These calculated values have been blurred a little, so none is exact.

Our approximate HSE06 + spin-orbit coupling estimate of the segregation energy E_seg from the bulk for a-Ti₀.₅₀Si₀.₅₀/Si contact sample #11 with Si-site As in the film (site #7, neighbors 5 × Ti, 3 × Si) is -0.62 eV.
The table lists the approximate r2SCAN (Ansatz, on VASP's structure, k points: 4) segregation energy E_seg from the bulk for substitutional S on Si site 3 (3 Ti and 3 Si neighbors) in layer 2 of the a-Ti₀.₅₀Si₀.₅₀/Si interface (sample 11) as -2.23 eV.
System: a pair made of substitutional As on the Si site and substitutional C on the Si site (As(Si)–C(Si)) in zinc-blende Si₀.₅Ge₀.₅ (ordered arrangement of the alloy atoms) (remark: C_Si(0) can rearrange into a lower defect); functional: approximate HSE06; E_bind for neutral defects (> 0 is attractive): 0.08 eV.
The approximate r2SCAN with HSE06 band edges prediction for the Schottky barrier height for holes of the platinum silicide–silicon(110) interface, with interfacial Sb (remark: this method failed its lab check) is 0.59 eV.
The (-/2-) double acceptor level above the valence band for a pair made of substitutional Li on the Be site and substitutional Li on the Be site (Li(Be)–Li(Be)) in bromellite (BeO), according to approximate HSE06, is about 2.24 eV.
For the electron barrier from Si into Ge of the Ge/Si(111) interface, approximate HSE06 yields about 0.44 eV.
Question: For a pair made of substitutional Cd on the Ga site and substitutional S on the N site (Cd(Ga)–S(N)) in hexagonal GaN, what is the (+/0) donor level below the conduction band in approximate HSE06? Answer: 3.27 eV.
